# Properties predicted by machine learning for materials that may not exist

Calculations on orthorhombic YVF<sub>7</sub> (space group Cmcm) with ML-hybrid DFT (HSE06) yield an electronic permittivity of 2.39.
With ML-DFT (r2SCAN), we obtain for NaBa4Al2B8O18Br3 (space group P42nm) an electronic permittivity of 2.84.
Calculations on InGaAl2N4 (space group I-42m) with ML-hybrid DFT (HSE06) yield an electronic permittivity of 4.94.
With ML-r2SCAN and HSE06, we obtain for rhombohedral BaRuF<sub>6</sub> (space group R-3) an electronic permittivity of 2.57.